Wherever a method is named below, the value is a machine-learned estimate of what it would give, not a calculation or measurement. Some random noise has been added.

The estimated HSE06 result for the binding energy Eb for neutral pair from neutral constituents (positive = bound) of the Te–Hf complex (Te_{N}–Hf_{i}) in AlN is -1.2 eV.
For S on O's site next to Se on O's site in monoclinic HfO2 (P21/c), the binding energy (positive if they attract) (between neutral defects) at the estimated HSE06 level of theory is 0.4 eV.
Going by estimated HSE06, the binding energy (positive if they attract) (between neutral defects) for a Li–Cl defect pair (Li<sub>i</sub>–Cl<sub>i</sub>) in beta-gallium(III) oxide (C2/m, #12) should be 2.6 eV.
According to estimated HSE06, the E$_{bind}$ (positive if bound) for neutral pair from neutral constituents for a complex of a Hf interstitial and Ca incorporated on the Ge sublattice in quartz-type GeO$_2$ equals about 7.8 eV.
